Within ML-r²SCAN, Th10MgNiSn3 (space group R-3m) is found to have an energy of formation of -0.32 eV/atom.

Within ML-r2SCAN+rVV10, monoclinic CsLiBeBr4 (space group P21/m) is found to have an energy of formation of -1.64 eV/atom.

OsW4Te11O48 (space group P-1) was studied in ML-r²SCAN, where its energy of formation equals -1.26 eV/atom.

Within ML-r²SCAN, orthorhombic MgPt2Al5 (space group Immm) is found to have an energy of formation of -0.69 eV/atom.